Surrogate-model predictions

{"formula": "ZrO2", "sg": "P42/nmc", "case": "+4 state of interstitial Sn atoms, tetragonal", "xc": "ML-predicted HSE06", "migration enthalpy [eV]": 2.57}
{"formula": "C", "sg": "Fd-3m", "case": "F interstitial and the Al-on-C substitution side by side", "xc": "estimated HSE06", "binding energy for Al_C(-1) + F_i(-1) → Al_C–F_i(-2) [eV]": -0.97}
{"formula": "zinc-blende ZnS", "case": "interstitial Co carrying total charge +3", "xc": "ML-r2SCAN", "activation energy for migration [eV]": 0.99}
{"formula": "La2O3", "case": "Br_O bound to a nearest-neighbour O vacancy with charge +3, hexagonal", "xc": "ML-r2SCAN", "migration barrier [eV]": 1.56}
{"formula": "bixbyite In2O3", "sg": "Ia-3", "case": "empty In lattice site and one Be atom in place of a host In atom side by side", "xc": "ML-estimated HSE06", "remark": "shallow levels aren't counted", "+1/0 thermodynamic level (from VBM) [eV]": 1.1}
{"formula": "In0.5Ga0.5As, with In and Ga in alternate (001) planes (the real alloy is mostly random)", "case": "Zn on interstitial sites in the 0 charge state", "xc": "ML-estimated r2SCAN", "energy barrier for diffusion (excluding formation) [eV]": 0.57}
{"formula": "hafnon, HfSiO4", "case": "complex of the Cl-on-O substitution and one H atom in an interstitial position at nearest-neighbour separation", "xc": "ML-predicted HSE06", "remark": "shallow levels aren't counted", "ε(0/-2) − E_V [eV]": 6.5}
{"formula": "4H-SiC", "case": "complex of Ga on the Si site and a Na_i interstitial", "xc": "ML-HSE06", "binding energy of the neutral pair [eV]": 3.58}
{"formula": "wurtzite AlN", "case": "Ti on Al's site next to interstitial C", "xc": "ML-estimated HSE06", "remark": "shallow levels aren't counted", "ε(-1/-2) − E_V [eV]": 4.82}
{"formula": "zinc-blende SiGe", "sg": "F-43m", "case": "Be on Ge's site next to Sb on Si's site, an ordered alloy", "xc": "surrogate HSE06", "charge-conserving binding energy for Be_Ge(-2) + Sb_Si(+1) → Be_Ge–Sb_Si(-1) [eV]": 1.02}
{"formula": "α-Al2O3", "sg": "R-3c", "case": "Si substituting for Al next to As occupying one O site", "xc": "ML-HSE06", "remark": "shallow levels aren't counted", "+2/+1 level below the conduction band minimum [eV]": 5.98}
{"formula": "o-HfO2", "sg": "Pca21", "case": "Zr atom occupying a Hf site beside Mo replacing a Hf atom", "xc": "surrogate HSE06", "remark": "shallow levels aren't counted", "ε(0/-1) measured down from the conduction band edge [eV]": 1.55}
{"formula": "wurtzite ZnO", "case": "In-on-Zn substitution paired with Si occupying one O site at nearest-neighbour distance", "xc": "ML-HSE06", "complex binding energy for total charge +5 [eV]": -1.36}
{"formula": "β-Ga2O3", "sg": "C2/m", "case": "first-neighbour pair formed by substitutional Ta on the Ga site and substitutional Mo on the Ga site", "xc": "ML-estimated HSE06", "remark": "shallow levels aren't counted", "transition level above valence band (+1/0) [eV]": 3.89}
{"formula": "Si2N2O", "sg": "Cmc21", "case": "interstitial Fe next to interstitial vanadium (V, which isn't a vacancy)", "xc": "ML-DFT-HSE06", "remark": "shallow levels aren't counted", "(3+/2+) defect level above the top of the valence band [eV]": 1.5}
{"formula": "diamond cubic Si", "sg": "Fd-3m", "case": "interstitial Be next to interstitial vanadium (V, which isn't a vacancy)", "xc": "ML-HSE06 hybrid DFT", "E_bind (> 0 is attractive) for Be_i^0 + vanadium_i^0 ⇌ (Be_i-vanadium_i)^0 [eV]": 1.11}
{"formula": "diamond-cubic Ge", "case": "B occupying one Ge site and Pt occupying one Ge site on neighbouring sites", "xc": "estimated HSE06", "binding energy (positive if they attract) (Fermi level at the valence band's top) [eV]": 0.2}
{"formula": "zinc-blende AlAs", "case": "Br_i [-1]", "xc": "ML-predicted HSE06", "diffusion barrier [eV]": 1.15}
{"formula": "Hf0.5Zr0.5O2 in hafnia's polar orthorhombic form, with Hf and Zr in alternate (001) planes", "case": "1NN complex of C at a site normally held by O with Zn on the Hf sublattice", "xc": "ML-predicted HSE06", "remark": "shallow levels aren't counted", "+5/+4 level, VBM-referenced [eV]": 0.07}
{"formula": "zinc-blende GaSb", "case": "interstitial C next to interstitial O", "xc": "estimated HSE06", "binding energy (positive if they attract) (C_i(0) + O_i(0) → C_i–O_i(0)) [eV]": 0.75}
{"formula": "InGaZnO4", "sg": "P2/m", "case": "nearest-neighbour configuration of an empty Zn lattice site and the O_i defect, an ordered alloy", "xc": "ML-predicted HSE06", "remark": "shallow levels aren't counted", "position of the +2/+1 level above the VBM [eV]": 0.74}
{"formula": "wurtzite GaN", "sg": "P63mc", "case": "C occupying one N site as a nearest neighbour of a single Nb atom replacing Ga", "xc": "ML-predicted HSE06", "remark": "shallow levels aren't counted", "+1/0 charge-state transition energy above the VBM [eV]": 2.8}
{"formula": "α-quartz SiO2", "case": "F atom at an interstitial site beside a Li atom occupying a Si site", "xc": "ML-estimated HSE06", "remark": "shallow levels aren't counted", "location of ε(+2/+1) above the valence band edge [eV]": 0.5}
{"formula": "β-Si3N4", "case": "nearest-neighbor pair of a vacant N site and Ga on the Si site", "xc": "surrogate HSE06", "binding energy associated with Ga_Si(-1) + v_N(0) → Ga_Si–v_N(-1) [eV]": 0.99}
{"formula": "MgO", "sg": "Fm-3m", "case": "F on O's site next to S on O's site", "xc": "ML-predicted HSE06", "neutral-state association energy [eV]": 0.15}
{"formula": "zinc-blende GaAs", "case": "Zn on the Ga sublattice with a single Cu interstitial as its nearest neighbour", "xc": "estimated HSE06", "binding energy for all-neutral constituents [eV]": 1.86}
{"formula": "bulk hexagonal BN", "case": "interstitial Ni as a nearest neighbour of Ni substituting for B", "xc": "ML-predicted HSE06", "binding energy (positive if they attract) (between neutral defects) [eV]": 3.13}
{"formula": "InP", "sg": "F-43m", "case": "Sr migration by the interstitial mechanism, zinc-blende, charge +2", "xc": "ML-predicted r2SCAN", "kinetic barrier to long-range diffusion [eV]": 1.35}
{"formula": "ZnTe", "sg": "F-43m", "case": "I migration by the vacancy mechanism, zinc-blende, on Te's site, paired with a vacancy of Te, charge +3", "xc": "estimated r2SCAN", "hopping barrier for long-range diffusion [eV]": 1.54}
{"formula": "2H-MoS2", "case": "nearest-neighbour pair of the S monovacancy and substitutional Zr on the Mo site", "xc": "ML-HSE06", "binding energy of the pair in charge state -1 [eV]": 0.45}
{"formula": "rutile SnO2", "sg": "P42/mnm", "case": "1NN complex of a vacant Sn site with the Ba_Sn substitutional defect", "xc": "surrogate HSE06", "binding energy for Ba_Sn(0) + v_Sn(0) → Ba_Sn–v_Sn(0) [eV]": 3.38}
{"formula": "cubic Y2O3", "sg": "Ia-3", "case": "1NN complex of Si occupying one O site with one Ti atom in place of a host Y atom", "xc": "estimated HSE06", "remark": "shallow levels aren't counted", "ε(-2/-3) referenced to the valence band edge [eV]": 5.64}